# Output of a DFT surrogate for possibly hypothetical materials (not first-principles results)

InSN₂ (No. 160) by ML-HSE06 → predicted band-gap energy 0.9 eV
MgPt2RhO6 (Cmmm) by ML-HSE06 → predicted band-gap energy 0.0 eV